{"compound": "SrTl2F10", "space_group": "Cc", "method": "ML-r²SCAN+rVV10", "mean electron effective mass [m_e]": 4}